Estimates for ideal, clean interfaces

## tetragonal TmOI(001) covered by tetragonal Cr5B3(001)
ML-r2SCAN+rVV10 results
remark: this method failed a lab check: work of separation
work of separation: 1.23 J/m²